Estimated by a model fitted to DFT

* monoclinic HfO2, Cu_Hf-Co_i pair: surrogate HSE06 energy released by the reaction Cu_Hf(-3) + Co_i(-1) → Cu_Hf–Co_i(-4) 0.63 eV
* c-Si, P-on-Si substitution adjacent to an interstitial Si atom: ML-HSE06 complex binding energy, P_Si(+1) + Si_i(0) → P_Si–Si_i(+1) 0.54 eV
* β-Ga2O3 [C2/m], Ge on Ga's site next to interstitial Be: estimated HSE06 binding energy at E_F = the conduction band's bottom 0.24 eV